Al0.52Sr0.48O0.504N0.504 glass / ML-r2SCAN+rVV10 (remark: a learned potential made the glass) / mass density (ρ): 3.88 g/cm^3
CaAgInS3 [P21/m], Ag vacancy / ML-r2SCAN with HSE06 band edges (remark: further charges may be stable) / (0/-) thermodynamic transition level above the valence band edge: 0.09 eV